# ML estimates for real and hypothetical materials (not simulated directly)

Formula, Space group, Functional, Result
Rh2BiTe, "R-3m, no. 166", ML-r²SCAN+rVV10, plasma energy 5.22 eV
YPdAgIn, "F-43m, no. 216", ML-r²SCAN, plasma energy 5.32 eV
Y3Pd4Al2, "C2/m, no. 12", ML-r²SCAN, plasma energy 3.86 eV
HfAu12, I4/mmm, ML-r²SCAN, plasma energy 4.89 eV
Al2ZnCoNiPt2, "Pm-3m, no. 221", ML-r²SCAN, ħω_p (r²SCAN) 4.98 eV
Hf4Al2In3Sn3N6, "Pmmm, no. 47", ML-r²SCAN+rVV10, plasma energy 4.52 eV
Fe2Sb4RuPtO16, Pm-3m, ML-r²SCAN, plasma energy 0.94 eV
Sc2CoZn3, "R-3m, no. 166", ML-r²SCAN, plasma energy 3.84 eV
Sc2Mg3, Fdd2, ML-r²SCAN, plasma energy 2.74 eV
Ti3Cu4Al2, Cmcm, ML-r²SCAN, plasma energy 2.71 eV
LaPtZn4, "Pmma, no. 51", ML-r²SCAN, plasma energy 3.94 eV
PtSeCl, "Pmmn, no. 59", ML-r²SCAN+rVV10, plasma energy 3.86 eV
TiMo2Ga, "F-43m, no. 216", ML-r²SCAN, plasma energy 4.38 eV
Ca12Mg3Ta2Zn15Cu, "P4/mmm, no. 123", ML-r²SCAN, plasma energy 3.31 eV
Ba2Zn11FeAu4, P2/m, ML-r²SCAN, plasma energy 3.31 eV
SrLaMg4GaCu2Au, "P4/mmm, no. 123", ML-r²SCAN, plasma energy 4.32 eV
Hf8Pd9Sn7, "F-43m, no. 216", ML-r²SCAN, plasma energy 1.60 eV
Au2Ni7Al12, "P-6, no. 174", ML-r²SCAN, plasma energy 4.22 eV
BaRhBi2, "Cmcm, no. 63", ML-r²SCAN+rVV10, plasma energy 3.32 eV
ScCo6Sb4S2, "P6/mmm, no. 191", ML-r²SCAN, plasma energy 2.45 eV
Rb6TcP4, "P6_3mc, no. 186", ML-r²SCAN+rVV10, plasma energy 0.70 eV
Mn2S, "P4/nmm, no. 129", ML-r²SCAN+rVV10, plasma energy 2.48 eV
Sc6MnIr5, "Cmmm, no. 65", ML-r²SCAN, plasma energy 3.44 eV
La8SiGeS2O4, P2/m, ML-r²SCAN+rVV10, plasma energy 2.56 eV